Q: What does ML-DFT (r2SCAN) give for TaW3Fe8 in P3m1?
A: The C$_{44}$ is 109.3 GPa.